Calculated results with some random noise added

| formula | space group | system | theory | remark | result |
|---|---|---|---|---|---|
| sapphire (aluminum oxide) | - | complex of aluminum-site carbon and aluminum-site gallium | approximate HSE06 | - | transition level above valence band (+3/+2) 0.44 eV |
| wurtzite gallium nitride | P6$_3$mc | complex of nitrogen-site arsenic and a gallium vacancy defect | approximate HSE06 | As_N–v_Ga(0) can rearrange into a lower defect; As_N–v_Ga can rearrange into a lower defect | transition level above valence band (0/-1) 2.31 eV |